Neural-network predictions for possibly hypothetical materials (not first-principles results):

When Sn$_{2}$Na$_{6}$O$_{7}$ (space group P$\bar{1}$) is calculated with ML-DFT (r2SCAN), the mean electron mass is 0.40 electron masses.

We ran ML-r2SCAN+rVV10 on C$_{2}$H$_{3}$AgSe$_{6}$O$_{2}$ (space group P2$_{1}$/c) and found that its shear modulus is 8.1 GPa.